Surrogate-model predictions

When Hf<sub>i</sub> diffusion in 3C-CSi (charge state 0) is calculated with ML-predicted DFT-HSE06, the migration barrier is 1.92 eV.
We ran surrogate DFT-r2SCAN on Co<sub>i</sub> diffusion in polar orthorhombic HfO<sub>2</sub> (charge state +2) and found that its migration barrier is 2.73 eV.